{"compound": "FrNa3TeO", "space_group": "P-3m1", "system": "at 300 K", "method": "ML-r2SCAN+rVV10", "percentage share of four-phonon interactions in the scattering of heat-conducting phonons": 15}
{"compound": "Gd3GaO6", "space_group": "Cmc21", "system": "temp. 300 K", "method": "ML-r²SCAN", "percentage share of four-phonon interactions in the scattering of heat-conducting phonons": 4.7}
{"compound": "Al2In2B2O9", "space_group": "R3", "system": "temp. 300 K", "method": "ML-r²SCAN", "percentage share of four-phonon interactions in the scattering of heat-conducting phonons": 3.1}
{"compound": "Mg2TiV8O22", "space_group": "Cc", "system": "temp. 300 K", "method": "ML-r2SCAN+U", "percentage share of four-phonon interactions in the scattering of heat-conducting phonons": 14}
{"compound": "CaBi4S7", "space_group": "C2/m", "system": "temp. 300 K", "method": "ML-r²SCAN", "percentage share of four-phonon interactions in the scattering of heat-conducting phonons": 12}
{"compound": "Rb2Se2", "space_group": "P-62m", "system": "temp. 300 K", "method": "ML-r2SCAN+rVV10", "percentage share of four-phonon interactions in the scattering of heat-conducting phonons": 13}
{"compound": "C12H15ClO3", "space_group": "P-1", "system": "temp. 300 K", "method": "ML-r2SCAN+rVV10", "percentage share of four-phonon interactions in the scattering of heat-conducting phonons": 19}
{"compound": "Sr9V8O22", "space_group": "P212121", "system": "at 300 K", "method": "ML-r2SCAN+U", "percentage share of four-phonon interactions in the scattering of heat-conducting phonons": 9}
{"compound": "NAsS3", "space_group": "Pnma", "system": "at 300 K", "method": "ML-r2SCAN+rVV10", "percentage share of four-phonon interactions in the scattering of heat-conducting phonons": 16}
{"compound": "Pt15IrSe16", "space_group": "Fmmm", "system": "temp. 300 K", "method": "ML-r²SCAN", "percentage share of four-phonon interactions in the scattering of heat-conducting phonons": 9}
{"compound": "Li2BeSiSe4", "space_group": "I-4", "system": "temp. 300 K", "method": "ML-r²SCAN", "percentage share of four-phonon interactions in the scattering of heat-conducting phonons": 10}
{"compound": "HgB2O4", "space_group": "Fd-3m", "system": "temp. 300 K", "method": "ML-r²SCAN", "percentage share of four-phonon interactions in the scattering of heat-conducting phonons": 9}